Properties predicted by machine learning for possibly hypothetical materials.

Compound  Functional  Energy per unit area to separate the interface into unrelaxed slabs [J/m²]
NbS2/monolayer MoS2 contact  ML-r²SCAN+rVV10  0.32